Machine-learning estimates for possibly hypothetical materials (not simulated directly):

[ML-r2SCAN] CaZrNb2O8 [I-4m2]: square of the largest thickness-shear coupling factor k = 0.2 %
[ML-r2SCAN and PBEsol+U] tetragonal Ge2FeSiSe4 [I-42m, tetragonal]: square of the largest thickness-shear coupling factor k = 1.8 %
[ML-r2SCAN] tetragonal BeZnSi2Sb4 [I-42m, tetragonal]: square of the largest thickness-shear coupling factor k = 0.2 %
[ML-r2SCAN+rVV10 and PBEsol+U] MnTl2ZnTe4Pb3S6 [P1]: square of the largest thickness-shear coupling factor k = 7.8 %
[ML-r2SCAN+U and HSE06] monoclinic InRhVO6 [Pm, monoclinic]: square of the largest thickness-shear coupling factor k = 6.2 %
[ML-r2SCAN] cubic LiSc5S8 [F-43m, cubic]: square of the largest thickness-shear coupling factor k = 0.1 %
[ML-r2SCAN] triclinic ZnCdSi2Te8 [P1, triclinic]: square of the largest thickness-shear coupling factor k = 3.3 %
[ML-r2SCAN+rVV10 and r2SCAN] triclinic AlPSe3Te [P1, triclinic]: square of the largest thickness-shear coupling factor k = 0.9 %
[ML-r2SCAN+U and HSE06] trigonal BiZrSbO6 [P312, trigonal]: square of the largest thickness-shear coupling factor k = 2.1 %
[ML-r2SCAN] rhombohedral KBrO3 [R3c, rhombohedral]: square of the largest thickness-shear coupling factor k = 17.1 %
[ML-r2SCAN+rVV10 and r2SCAN] monoclinic LiInTeSe [Cc, monoclinic]: square of the largest thickness-shear coupling factor k = 1.5 %
[ML-r2SCAN and HSE06] hexagonal La3BeYS7 [P6_3, hexagonal]: square of the largest thickness-shear coupling factor k = 6.5 %
[ML-r2SCAN] trigonal LiCaAlF6 [P321, trigonal]: square of the largest thickness-shear coupling factor k = 0.1 %
[ML-r2SCAN and HSE06] monoclinic Ba7CuPt2O12 [C2, monoclinic]: square of the largest thickness-shear coupling factor k = 0.2 %
[ML-r2SCAN+U and HSE06] monoclinic Ba3Mg10Mn3V2O24 [P2, monoclinic]: square of the largest thickness-shear coupling factor k = 0.9 %
[ML-r2SCAN+rVV10 and r2SCAN] triclinic NaLaGeS4 [P1, triclinic]: square of the largest thickness-shear coupling factor k = 11.1 %
[ML-r2SCAN] hexagonal Ba3ZnTiCrO9 [P6_3mc, hexagonal]: square of the largest thickness-shear coupling factor k = 1.3 %
[ML-r2SCAN] Sr3As6Si4O26 [Cm]: square of the largest thickness-shear coupling factor k = 2.3 %
[ML-r2SCAN] Sc3Y5O12 [Pma2]: square of the largest thickness-shear coupling factor k = 0.2 %
[ML-r2SCAN] Nb2Co2AlSb [I-42d]: square of the largest thickness-shear coupling factor k = 3.5 %
[ML-r2SCAN] monoclinic KSbFe2O6 [Cc, monoclinic]: square of the largest thickness-shear coupling factor k = 2.0 %
[ML-r2SCAN+rVV10 and r2SCAN] tetragonal Y2ZnSnTe4 [I-4, tetragonal]: square of the largest thickness-shear coupling factor k = 5.3 %
[ML-r2SCAN] orthorhombic NaLa(SiO3)2 [Pmc2_1, orthorhombic]: square of the largest thickness-shear coupling factor k = 0.7 %
[ML-r2SCAN+U and PBEsol+U] tetragonal AgFe2InSe4 [I-42m, tetragonal]: square of the largest thickness-shear coupling factor k = 0.5 %